ML-r2SCAN meta-GGA predicts that RhAuAl in P-62m has a shear modulus G of 52 GPa.